Estimated by a model fitted to DFT

bixbyite In2O3, nearest-neighbour configuration of Re occupying one In site and one Hf atom in place of a host In atom by ML-HSE06 (remark: shallow levels aren't counted) => transition level above valence band (+4/+3) 1.56 eV
β-Ga2O3, Mo_Ga-N_O complex by ML-HSE06 (remark: shallow levels aren't counted) => +1/0 level relative to the VBM 2.61 eV
rocksalt tantalum(IV) carbide, vanadium–vacancy pair moving on the carbon sublattice by estimated r2SCAN => migration barrier 4.27 eV
rhombohedral perovskite LaAlO3, Cl on O's site next to N on O's site by ML-estimated HSE06 => binding energy for Cl_O(+1) + N_O(+3) → Cl_O–N_O(+4) -0.06 eV
quartz (SiO2) (P3221), nearest-neighbor pair of Zn in place of one Si atom and Na replacing a Si atom by ML-HSE06 (remark: shallow levels aren't counted) => transition level for 0/-1 relative to the VBM 2.44 eV
beta-SiC, In_Si-O_i complex by surrogate HSE06 => binding energy associated with In_Si(-1) + O_i(+1) → In_Si–O_i(0) 0.71 eV
monoclinic ZrO2 (P21/c), Co at an interstitial site in the first coordination shell of Al at a site normally held by Zr by ML-estimated HSE06 (remark: shallow levels aren't counted) => ε(+3/+2) − E_V 0.32 eV
alpha-quartz GeO2, Sb_Ge-Li_i pair by surrogate HSE06 => complex binding energy for total charge 0 2.24 eV
monoclinic HfO2, Sr on Hf's site next to interstitial K by ML-HSE06 (remark: shallow levels aren't counted) => +2/+1 thermodynamic level (from VBM) 0.31 eV
h-BN, Nb on B's site next to interstitial O by ML-predicted HSE06 => binding energy with pair and constituents neutral 3.19 eV
Hf0.5Zr0.5O2 in hafnia's polar orthorhombic form, with Hf and Zr in alternate (001) planes, Sb on Hf's site next to interstitial Cu by estimated HSE06 => neutral binding energy 1.87 eV
alpha-Al2O3 (R-3c), Ge on the Al site next to a Na atom occupying an Al site by estimated HSE06 => association energy for Ge_Al(+1) + Na_Al(+1) → Ge_Al–Na_Al(+2) 0.14 eV
germanium, Ni_Ge-V_Ge pair in the +1 charge state by ML-r2SCAN => rate-limiting migration barrier 0.95 eV
WSe2 (P63/mmc), -1 state of interstitial Br, bulk 2H by estimated HSE06 => migration barrier 1.27 eV
AlAs (F-43m), Se substituting As and migrating via a As vacancy, q = +2, zinc-blende by ML-estimated r2SCAN => kinetic barrier to long-range diffusion 2.51 eV
zinc-blende CdTe, N_Te bound to a nearest-neighbour Te vacancy in charge state +3 by surrogate r2SCAN => rate-limiting migration barrier 1.22 eV
wurtzite AlN (P63mc), complex of Se replacing a N atom and Ti replacing an Al atom by ML-HSE06 => binding energy with pair and constituents neutral 1.77 eV
silicon, substitutional Cl on the Si site and a single Al atom replacing Si side by side by ML-estimated HSE06 => neutral complex dissociation energy 2.47 eV
hexagonal La2O3, P-on-La substitution with one N atom in place of a host O atom as its nearest neighbour by ML-estimated HSE06 => binding energy (positive if they attract) (N_O(-1) + P_La(-3) → N_O–P_La(-4)) 0.06 eV
crystalline InGaZnO4, with Ga and Zn ordered in rows, single Zn vacancy and the Ti-on-Ga substitution on neighbouring sites by ML-HSE06 (remark: shallow levels aren't counted) => ε(+1/-1) referenced to the valence band edge 0.81 eV
beta-Si3N4 (P63/m), Li_Si-Sn_Si pair by estimated HSE06 (remark: shallow levels aren't counted) => location of ε(0/-1) above the valence band edge 0.87 eV
C (Fd-3m), nearest-neighbor pair of an yttrium atom occupying a carbon site and phosphorus in place of one carbon atom by ML-predicted HSE06 (remark: shallow levels aren't counted) => thermodynamic charge transition level (+2/+1) from the valence band 1.14 eV
Y3Al5O12 (Ia-3d), migration of interstitial In, garnet, charge +3 by ML-predicted HSE06 => activation energy for migration 1.05 eV
Si2N2O (Cmc21), Ga_Si-P_Si pair by ML-HSE06 => complex binding energy, Ga_Si(0) + P_Si(+1) → Ga_Si–P_Si(+1) 0.41 eV